Calculated results with some random noise added

* θ-Al2O3, vacancy left by a missing Al atom next to Si on the Al sublattice: approximate HSE06 (remark: the host may rearrange around Si_Al–v_Al(+2); the host may rearrange around Si_Al–v_Al(+1)) +2/+1 thermodynamic level (from VBM) -0.07 eV
* α-quartz SiO2 (P3221), complex of the C-on-Si substitution and substitutional As on the Si site at nearest-neighbour separation: approximate HSE06 (remark: the host may rearrange around As_Si–C_Si(-1); some electrons of C_Si(-2) may be the host's own; the host may rearrange around C_Si(-2)) binding energy when E_F lies at the conduction band's bottom 0.99 eV
* 3C-SiC, O on C's site: approximate HSE06 transition level for +2/+1 relative to the VBM 1.57 eV
* β-Ga2O3, Ca on the Ga site next to a Zn atom occupying a Ga site: approximate HSE06 0/-1 level, VBM-referenced 1.02 eV
* monoclinic HfO2, S_O-S_O complex: approximate HSE06 (remark: a level of S_O–S_O may be missing) binding energy with pair and constituents neutral 0.55 eV
* c-Si, Ag in place of one Si atom: approximate HSE06 transition level for -1/-2 relative to the VBM 1.07 eV
* rock-salt MgO, Br_int in the -1 charge state: approximate r2SCAN rate-limiting migration barrier (in all three dimensions) 1.86 eV
* monoclinic ZrO2, substitutional Ge on the Zr sublattice next to Ti on the Zr site: approximate HSE06 transition level above valence band (-2/-3) 3.6 eV
* hexagonal GaN, Be on Ga's site next to Mg on Ga's site: approximate HSE06 fixed-charge binding energy (q = -2) -0.25 eV
* ZB InP, complex of Se substituting for P and the V_P defect at nearest-neighbour separation: approximate HSE06 (remark: the host may rearrange around Se_P–v_P(0)) defect-pair binding energy for Se_P(+1) + v_P(-1) → Se_P–v_P(0) 0.44 eV
* HfZrO4 (Pc), Al_Hf-Ti_Hf complex, an ordered alloy: approximate HSE06 (remark: Al_Hf–Ti_Hf can rearrange into a lower defect) -2/-3 ionization level above the VBM 4.67 eV
* rhombohedral LaAlO3 (R-3c), Sr_La-H_i complex: approximate HSE06 binding energy of the neutral pair 5.2 eV
* wurtzite AlN, substitutional C on the N sublattice paired with a Sc_Al substitution: approximate HSE06 transition level below conduction band (0/-1) 3.27 eV
* hafnon, HfSiO4, nearest-neighbor pair of an Al_Si substitution and substitutional Al on the Si sublattice: approximate HSE06 complex binding energy with E_F at the conduction band's bottom -0.11 eV